Estimates from a network trained on simulations for real and hypothetical materials

Formula  Theory  Remark  Formation energy E_f [eV atom⁻¹]
melt-quenched amorphous Cu–As (89 at.% Cu and 11 at.% As)  ML-r2SCAN+rVV10  a learned potential made the glass  0.1
amorphous La54Al34Mg12 oxide  ML-r2SCAN+rVV10  a learned potential made the glass  -3.5
amorphous Mg67Ca12Fe13Zr8 oxide  ML-r2SCAN+rVV10  a learned potential made the glass  -2.9
melt-quenched amorphous Cr–Zr–B (76 at.% Cr, 12 at.% Zr and 12 at.% B)  ML-DFT (r2SCAN)  a learned potential made the glass  0.3
glassy Si-Al-O-N (cation ratio Si:Al = 78:22, N/(N+O) = 0.5)  ML-r2SCAN+rVV10  a learned potential made the glass  -2.0
glassy Ti–Ge–Te–Se (33 at.% Ti, 31 at.% Ge, 7 at.% Te and 29 at.% Se)  ML-r2SCAN+rVV10  a learned potential made the glass  -0.5
glassy B-Al-Y-O-N (cation ratio B:Al:Y = 60:33:7, N/(N+O) = 0.25)  ML-r2SCAN+rVV10  a learned potential made the glass  -2.4
melt-quenched amorphous Ta–Co–Al–Si (70 at.% Ta, 18 at.% Co, 5 at.% Al and 7 at.% Si)  ML-DFT (r2SCAN)  a learned potential made the glass  0.0
glassy Ge–Si–Se (17 at.% Ge, 40 at.% Si and 43 at.% Se)  ML-r2SCAN+rVV10  a learned potential made the glass  -0.1
amorphous Si57P24Au19 oxide  ML-r2SCAN+rVV10  a learned potential made the glass  -2.5
amorphous As52Sb6Te42  ML-r2SCAN+rVV10  a learned potential made the glass  0.1
glassy ZnHfNbOx (Zn:Hf:Nb = 68:23:9)  ML-r2SCAN+rVV10  a learned potential made the glass  -2.4
glassy Si-B-O-N (cation ratio Si:B = 72:28, N/(N+O) = 0.3)  ML-r2SCAN+rVV10  a learned potential made the glass  -2.2
glassy SiBTiAlOx (Si:B:Ti:Al = 61:23:10:6)  ML-r2SCAN+rVV10  a learned potential made the glass  -2.9
glassy InAlNbOx (In:Al:Nb = 64:24:12)  ML-r2SCAN+rVV10  a learned potential made the glass  -2.3
glassy Si-Mg-O-N (cation ratio Si:Mg = 88:12, N/(N+O) = 0.67)  ML-r2SCAN+rVV10  a learned potential made the glass  -1.6